Machine-learning estimates, not calculations

1. film of hexagonal cobalt(0001) on cubic LuNiSb(110): ML-predicted r²SCAN+rVV10 (remark: this method failed a lab check: work of separation) work of separation 2.89 J/m²